Q: What does ML-DFT-r2SCAN give for Mg2Ir3Cu6 (space group #12)?
A: The interband part of Im ε(ω) at a photon energy of 1 eV is 41.0.

Task: estimate the ML-DFT-r2SCAN result for CaLa2Al3O9 (space group #165).
Answer: interband part of Im ε(ω) at a photon energy of 1 eV 1.49

Task: estimate the ML-DFT-r2SCAN result for Ta6PtGa2 (space group #189).
Answer: interband part of Im ε(ω) at a photon energy of 1 eV 36.6

Task: estimate the ML-DFT-r2SCAN result for O8RhIn2 (space group C2/m).
Answer: interband part of Im ε(ω) at a photon energy of 1 eV 5.02

Task: estimate the ML-DFT-r2SCAN result for BaIrPtAg (space group #160).
Answer: interband part of Im ε(ω) at a photon energy of 1 eV 14.8

Task: estimate the ML-DFT-r2SCAN result for LaPt2ZnCo2 (space group P-3m1).
Answer: interband part of Im ε(ω) at a photon energy of 1 eV 39.4

Q: What does ML-DFT-r2SCAN give for Y12Ni5Sn (space group #71)?
A: The interband part of Im ε(ω) at a photon energy of 1 eV is 34.7.

Q: What does ML-DFT-r2SCAN give for Ba5Pd2Ga (space group I4/mcm)?
A: The interband part of Im ε(ω) at a photon energy of 1 eV is 28.8.

Task: estimate the ML-DFT-r2SCAN result for Hf11Zr9In9IrRh4 (space group P-6m2).
Answer: interband part of Im ε(ω) at a photon energy of 1 eV 34.8

Task: estimate the ML-DFT-r2SCAN result for Ca4Ni3Si (space group #25).
Answer: interband part of Im ε(ω) at a photon energy of 1 eV 22.1

Task: estimate the ML-DFT-r2SCAN result for Ca3Fe5Co5Sn2P10 (space group #189).
Answer: interband part of Im ε(ω) at a photon energy of 1 eV 26.7

Task: estimate the ML-r2SCAN+rVV10 result for SrCuAlSb2 (space group I-4m2).
Answer: interband part of Im ε(ω) at a photon energy of 1 eV 3.29